Learned estimates of DFT results for real and hypothetical materials (not calculations)

ML-r2SCAN+rVV10 predicts that C24H20N2O12 (No. 2) has an energy separation ΔE to the next valence band of 0.095 eV.
ML-DFT-r2SCAN gives RbMg2BO3Br2 (No. 155) an energy separation ΔE to the next valence band of 0.014 eV.